## Ga2TlKBr4 (I222)
ML-r2SCAN+rVV10 results
average electron effective mass: 0.70 m_0